Estimates from a network trained on simulations for materials that may not exist (not simulated directly)

I41/amd Sn(110) contact to R-3m Ca2PI(10-14), lattice match 4 by ML-r2SCAN+rVV10 with HSE06 band edges (remark: this method failed a lab check) → Schottky barrier Φn 1.13 eV
P63/mmc Mo2GaC(0001) on I-42d AgGaSe2(101) by ML-r2SCAN+rVV10 with HSE06 band edges (remark: this method failed a lab check) → Schottky barrier Φn 0.30 eV
Imm2 Cu2SnTe3(010) contact to Immm RbO(011) by ML-r2SCAN+rVV10 with HSE06 band edges (remark: this method failed a lab check) → Schottky barrier Φn 2.65 eV
P-31c Ti6O(10-11) contact to I-42d CuGaSe2(103), lattice match 2 by ML-r2SCAN+rVV10 with HSE06 band edges (remark: this method failed a lab check) → Schottky barrier Φn 0.46 eV